Properties predicted by machine learning for possibly hypothetical materials

K2MnCl4·2H2O (I-42m), (112) surface, from the bulk band edges | ML-HSE06 | ionization energy: 6.61 eV
In2GeSe (P-4m2), (113) surface, from the bulk band edges | ML-HSE06 | ionization energy: 5.06 eV
BaZnSe2 (010) surface (Pmc21), from the bulk band edges | ML-HSE06 | ionization energy: 5.67 eV
OsO2F3 (010) surface (Pc), from the bulk band edges | ML-HSE06 | ionization energy: 8.94 eV
PbInIO6 (001) surface (Pm), from the bulk band edges | ML-r2SCAN | ionization energy: 5.95 eV
RaSb2O6 (Cmcm), (130) surface, from the bulk band edges | ML-HSE06 | ionization energy: 7.60 eV
TiO(NO3)2 (111) surface (Pnma), from the bulk band edges | ML-HSE06 | ionization energy: 9.51 eV
Ge7H12Li2O11S (1-10) surface (P-1), from the bulk band edges | ML-r2SCAN+rVV10 | ionization energy: 5.73 eV